Machine-learning estimates, not calculations

{"formula": "wurtzite GaN", "case": "Ta_Ga substitution beside Mn at a Ga site", "xc": "estimated HSE06", "binding energy (positive if they attract) (Mn_Ga(0) + Ta_Ga(+2) → Mn_Ga–Ta_Ga(+2)) [eV]": 0.32}
{"formula": "o-HfO2", "sg": "Pca21", "case": "W_Hf-Li_i complex", "xc": "ML-HSE06", "neutral-state association energy [eV]": 1.25}